Machine-learning estimates, not calculations

{"formula": "CaF2", "sg": "Fm-3m", "case": "migration of interstitial potassium, fluorite-type, charge +1", "xc": "ML-estimated r2SCAN", "diffusion barrier [eV]": 1.45}